# ML estimates for real and hypothetical materials (not simulated directly)

## Y6Rh5Au [Cmmm]
ML-DFT-r2SCAN results
estimated band gap: 0.0 eV

## a-Hf0.9P0.1O2.05/single-layer WSe2
ML-r²SCAN with hybrid band edges results
remark: a learned potential made the glass; this method failed a lab check
electron barrier: 1.5 eV